Estimated by a model fitted to DFT

## Ti5Si3 (10-11) [P6_3/mcm] covered by Au (111) [Fm-3m]
ML-r2SCAN+rVV10 results
work of separation W_sep: 3.31 J m⁻²